Estimates, from a fitted model

Columns: ML-estimated bandgap [eV]; ML-estimated Debye characteristic temperature [kelvin]; ML-estimated static dielectric constant
Sb0.76Bi0.24SI 1.71 150 53
Ga8Sr2I2N9Cl7 3.24 270 9.3
CsSe15 1.72 140 12.9
Ba0.97Sr0.03CeO3 4.06 370 28.4
Pb0.94Mn0.06Se 0.31 160 219
RuYSr3O6 (R-3c) 1.16 400 13.7
Ge0.969Fe0.026W0.0013Mo0.0037O2 4.28 480 9.5
Cd7ZnO8 2.58 350 18.2